Estimated by a model fitted to DFT

ML-estimated r2SCAN gives Ti_i migration in zinc-blende ZnS [F-43m] (neutral charge state) a migration barrier of 1.19 eV. ML-predicted HSE06 gives interstitial Cl next to interstitial H in zinc-blende InP [F-43m] (remark: shallow levels aren't counted) a (2+/0) level relative to the valence band maximum of 0.4 eV. ML-HSE06 predicts that Mo_i migration in rhombohedral LaAlO3 [R-3c] (2+ charge state) has a migration barrier of 1.66 eV. ML-predicted HSE06 gives V_Hf-N_O in ordered Hf0.5Zr0.5O2 [Pc] (modeled as an ordered alloy) a binding energy (energy released on pairing) for Fermi energy at the conduction band edge of -0.68 eV. ML-HSE06 gives Y_Zr-Ga_O in monoclinic ZrO2 [P2_1/c] (remark: shallow levels aren't counted) a (4+/2+) level relative to the valence band maximum of 2.31 eV. surrogate HSE06 gives Cl_i-V_Ga in GaN (remark: shallow levels aren't counted) a (0/1-) level relative to the valence band maximum of 1.45 eV. ML-HSE06 gives Re migration by the interstitial mechanism in ZrSiO4 [I41/amd] (zircon-type, charge +2) a migration barrier of 1.38 eV. ML-predicted HSE06 gives Cu_i-Re_Hf in HfO2 [Pca2_1] (remark: shallow levels aren't counted) a (3+/2+) level relative to the valence band maximum of 2.42 eV.